These calculated values have been blurred a little, so none is exact.

[approximate HSE] The binding energy Eb (energy cost of separating the pair) for Cl_O[+] + Fe_Ga[0] -> (Cl_O–Fe_Ga)[+] for a Cl dopant on an O site next to a Fe dopant on a Ga site in beta-gallia (C2/m) is 0.1 eV.
Density functional theory with approximate HSE puts the binding energy Eb (energy cost of separating the pair) for Ti_Ga[+] + V_O[0] -> (Ti_Ga–V_O)[+] for a Ti dopant on a Ga site next to an O vacancy in β-gallia (C2/m) at about 0.07 eV.
Q: What is the approximate HSE binding energy Eb (energy cost of separating the pair) for O_N[0] + Sc_Al[0] -> (O_N–Sc_Al)[0] for an O dopant on a N site next to a Sc dopant on an Al site in wurtzite aluminium nitride (P6_3mc)? A: 0.8 eV.
For a Ga dopant on a Sn site next to a Ga dopant on a Sn site in α-stannous oxide (P4/nmm), the binding energy Eb (energy cost of separating the pair) for Ga_Sn[+] + Ga_Sn[+] -> (Ga_Sn–Ga_Sn)[2+] at the approximate HSE level of theory is about 0.8 eV.
At the approximate PBE0 level, the binding energy Eb (energy cost of separating the pair) for In_Ga[0] + Ga_i[+] -> (In_Ga–Ga_i)[+] for an In dopant on a Ga site next to interstitial Ga in monoclinic gallia is 0.7 eV.
The short answer is that the approximate HSE binding energy Eb (energy cost of separating the pair) for Al_Si[-] + C_i[+] -> (Al_Si–C_i)[0] for substitutional Al next to an interstitial C atom in elemental silicon-I (remark: Al_Si–C_i can rearrange into a lower defect) is about 0.89 eV.
Based on approximate r²SCAN, the binding energy Eb (energy cost of separating the pair) for Al_Mg[+] + Al_Mg[+] -> (Al_Mg–Al_Mg)[2+] for an Al dopant on a Mg site next to an Al dopant on a Mg site in periclase (magnesia) is estimated at -0.54 eV.
The entry for a Ga dopant on a Si site next to an O dopant on a C site in 4H-carborundum records the approximate HSE binding energy Eb (energy cost of separating the pair) for EF = Ev + Eg/2 as 2.17 eV.
Result for a C dopant on a N site next to antisite Si on the N sublattice in beta-trisilicon tetranitride (remark: the host may rearrange around C_N–Si_N(+4); C_N–Si_N(+4) may not be converged), approximate HSE level, binding energy Eb (energy cost of separating the pair) for C_N[+] + Si_N[2+] + h⁺ -> (C_N–Si_N)[4+]: about 0.7 eV.
Within the approximate r²SCAN approximation, the binding energy Eb (energy cost of separating the pair) for Y_Hf[-] + V_O[+] -> (Y_Hf–V_O)[0] for an Y dopant on a Hf site next to an O vacancy in ordered Hf0.5Zr0.5O2 (Pc, an ordered alloy) takes the value about 0.24 eV.
In approximate PBE0, the binding energy Eb (energy cost of separating the pair) for Al_Hf[+] + Sc_Hf[0] -> (Al_Hf–Sc_Hf)[+] associated with an Al dopant on a Hf site next to a Sc dopant on a Hf site in ordered Hf0.5Zr0.5O2 (Pc, an ordered alloy) (remark: the host may rearrange around Al_Hf–Sc_Hf(+1); the host may rearrange around Al_Hf(+1)) is about 1.47 eV.
The short answer is that the approximate PBE0 binding energy Eb (energy cost of separating the pair) for La_Hf[-] + N_O[4+] -> (La_Hf–N_O)[3+] for a La dopant on a Hf site next to a N dopant on an O site in zircon-type hafnium orthosilicate (remark: the host may rearrange around La_Hf–N_O(+3)) is 1.50 eV.
Density functional theory with approximate HSE puts the binding energy Eb (energy cost of separating the pair) for B_Si[-] + S_C[+] -> (B_Si–S_C)[0] for a B dopant on a Si site next to a S dopant on a C site in 4H-carborundum at 1.7 eV.
[approximate HSE] The binding energy Eb (energy cost of separating the pair) for C_O[3+] + Sc_Hf[-] -> (C_O–Sc_Hf)[2+] for a C dopant on an O site next to a Sc dopant on a Hf site in ordered Hf0.5Zr0.5O2 (Pc, an ordered alloy) is 1.03 eV.
The approximate r²SCAN prediction for the binding energy Eb (energy cost of separating the pair) for V_Te[0] + V_Te[0] -> (V_Te–V_Te)[0] of a vacancy of Te next to a vacancy of Te in zinc-blende CdTe (F-43m) is about 0.7 eV.
